Surrogate-model predictions

* tetragonal Hf<sub>2</sub>Ge (211)/AlB2-type YSi<sub>2</sub> (10-11) junction: ML-estimated r2SCAN+rVV10 ideal work of separation (W<sub>sep</sub>) 2.6 J/m²
* Os (0001)/NiSi (210) stack: ML-estimated r2SCAN+rVV10 (remark: this method has passed no lab check, and failed one on pairs that react) separation work 4.1 J/m²